Estimated by a model fitted to DFT

ML-estimated HSE run on 3C-SiC (space group F-43m), Ag on Si's site next to Hf on C's site (remark: shallow levels aren't counted) finished: transition level above valence band (+2/+1) = 0.34 eV
ML-predicted HSE run on cubic diamond (carbon), Ni_i–Cl_i center (remark: shallow levels aren't counted) finished: transition level above valence band (+1/0) = 2.58 eV